Estimates, from a fitted model

For each compound: ML-estimated index of refraction; ML-estimated heat of formation [eV per atom]; ML-estimated θ_D [kelvins]; ML-estimated modulus of compression [GPa]
Mg2S3N2H8O12: 1.6 -1.4 470 37.8
Lu$_{0.86}$VBi$_{0.14}$O$_4$: 2.1 -3.0 380 140
CuZnSi$_2$N$_4$: 2.3 -0.8 680 210
ErScO$_3$: 2.1 -3.9 510 177
LuNaCs$_2$H$_6$ (space group Fm-3m): 1.8 -0.43 230 19.9
Cr$_3$Pb$_2$Rb$_2$O$_{12}$: 2.0 -1.8 220 31.4
TiCeO$_4$: 2.5 -3.5 480 190
Ge0.74Sb0.0315V0.1785O2: 1.9 -2.0 440 72
Ta2CdO6: 2.2 -2.7 410 183
Te2Ga2Se9: 3.4 -0.30 180 21.5
RbAu$_{0.9}$F$_{0.1}$C$_2$N$_2$: 1.6 -0.06 150 14.4
TaSeS$_3$: 3.0 -0.75 220 37.4
Ca$_2$Rb$_2$Se$_3$O$_{12}$: 1.6 -1.8 290 32.9
NiMn$_{0.8}$Zn$_{0.2}$Se$_2$: 3.4 -0.58 250 65
Be0.5Zn0.5Se: 2.4 -0.9 340 76
Eu$_2$CsCl$_5$: 1.7 -2.7 180 24.8
Bi4S4I3Cl (space group Pnma): 3.2 -0.47 140 25.4
InSb$_{0.33}$As$_{0.67}$: 3.7 -0.24 230 55
H$_8$SN$_2$F$_6$: 1.4 -1.0 270 14.4
Pr2MnO4: 2.1 -3.2 380 131
AlSi2HS6: 2.1 -0.9 280 20.3
BiGe$_2$LiO$_6$: 2.0 -1.8 350 69
Nb$_{0.85}$Sb$_{0.15}$LaO$_4$: 2.1 -3.3 380 119
Mn3Ga2(SiO4)3: 1.8 -2.7 630 172
Zn2CoAsN4: 2.5 -0.09 510 157
Al$_2$Sr$_4$As$_2$Br$_6$O$_9$: 1.7 -2.5 260 41.4
Ba$_{0.8371}$Mg$_{0.0349}$Ca$_{0.983}$Sr$_{0.147}$C$_2$O$_6$: 1.7 -2.5 390 61
Al$_{0.06}$Ga$_{0.94}$As: 3.4 -0.42 340 74
Bi0.01Ga1.99MgO4: 1.8 -2.5 610 183
AlH$_8$N$_3$F$_6$: 1.4 -1.6 460 31.0
NdSm6ScFe2O15: 2.2 -3.4 430 165
Y$_2$La$_4$SiSeO$_{10}$: 2.1 -3.7 390 123